Estimated by a model fitted to DFT

ML-predicted r2SCAN+rVV10 run on Fm3̄m Li₂Se(110) covered by Pm3̄m MgAg(111) (remark: this method failed a lab check: work of separation) finished: work of separation = 0.8 J m⁻²
ML-predicted r2SCAN+rVV10 run on Pm3̄m Sr₃SnO(110) covered by Im3̄m Nb(100) finished: work of separation = 1.25 J m⁻²
ML-predicted r2SCAN+rVV10 run on Pmn2₁ Cu₃AsS₄(110) covered by P3₁21 IrGe₄(101̄1) (remark: this method failed a lab check: work of separation) finished: work of separation = 0.98 J m⁻²
ML-predicted r2SCAN+rVV10 run on P4/mmm TiAlN₂(001) [rock salt (100)] covered by Cmmm Ta₅B₆(111) finished: work of separation = 2.53 J m⁻²
ML-predicted r2SCAN+rVV10 run on Sc(0001) on KTaO3(110) (cubic perovskite structure) (remark: this method failed a lab check: a work of adhesion's change between two substrates) finished: work of separation = 2.41 J m⁻²
ML-predicted r2SCAN+rVV10 run on Pm3̄m TbZn(111) covered by Pm3̄m NdB₆(111) finished: work of separation = 2.31 J m⁻²
ML-predicted r2SCAN+rVV10 run on R3̄m GaGeTe(0001) covered by Pm3̄m CoGa(110) (remark: this method failed a lab check: work of separation) finished: work of separation = 0.47 J m⁻²
ML-predicted r2SCAN+rVV10 run on Im-3m W(111) on P4/mmm CoPt(101) finished: work of separation = 4.76 J m⁻²
ML-predicted r2SCAN+rVV10 run on I4/m Ta₄N₅(001) covered by P4₁2₁2 Ti₅Si₄(101) finished: work of separation = 2.69 J m⁻²
ML-predicted r2SCAN+rVV10 run on I4̄2d CuGaSe₂(101) covered by Pnma Fe₃C(010) (remark: this method failed a lab check: work of separation) finished: work of separation = 2.22 J m⁻²
ML-predicted r2SCAN+rVV10 run on Cmcm YGe(001) on P4/mmm TaRu(110) finished: work of separation = 2.86 J m⁻²
ML-predicted r2SCAN+rVV10 run on Pnnm In₄Te₃(010) covered by Fm3̄m InTe(100) (remark: this method failed a lab check: work of separation) finished: work of separation = 0.32 J m⁻²
ML-predicted r2SCAN+rVV10 run on Pnma BaCl₂(100) covered by C2/m Sc₂Si₂O₇(010) finished: work of separation = 0.71 J m⁻²
ML-predicted r2SCAN+rVV10 run on Pbca ZnSb(100) covered by Fm3̄m YN(100) finished: work of separation = 0.56 J m⁻²
ML-predicted r2SCAN+rVV10 run on I41/a ZrGeO4(112) on I41/amd YPO4(100) finished: work of separation = 1.86 J m⁻²
ML-predicted r2SCAN+rVV10 run on Fm3̄m CeO₂(110) covered by Im3̄m K(110) (remark: this method failed a lab check: work of separation) finished: work of separation = 0.96 J m⁻²
ML-predicted r2SCAN+rVV10 run on Pmc2₁ ScAlN₂(100) [wurtzite (11-20)] covered by P312 SrGeTeO₆(0001) finished: work of separation = 1.04 J m⁻²
ML-predicted r2SCAN+rVV10 run on P6/mmm SrAg5(10-10) on P4/nmm ThOSe(001) (remark: this method failed a lab check: work of separation) finished: work of separation = 0.99 J m⁻²
ML-predicted r2SCAN+rVV10 run on Pm-3m FeCo(110) on Pm-3n V3Sn(100) finished: work of separation = 4.01 J m⁻²
ML-predicted r2SCAN+rVV10 run on P6/mmm ZrB₂(112̄0) covered by C2/c Pd₅B₂(100) finished: work of separation = 3.58 J m⁻²
ML-predicted r2SCAN+rVV10 run on P6̄2m Pt₂Ge(101̄1) covered by I4/mmm TaNi₂(001) finished: work of separation = 4.06 J m⁻²
ML-predicted r2SCAN+rVV10 run on Fm3̄m NaCl(110) covered by Im3̄m Na(110) (remark: this method failed a lab check: work of separation) finished: work of separation = 0.25 J m⁻²
ML-predicted r2SCAN+rVV10 run on Pm3̄m HoMg(110) covered by Pm3̄m Cu₃Au(111) finished: work of separation = 2.79 J m⁻²
ML-predicted r2SCAN+rVV10 run on R3̄m SrCN₂(011̄2) covered by Pm3̄m LaPb₃(110) (remark: this method failed a lab check: work of separation) finished: work of separation = 0.72 J m⁻²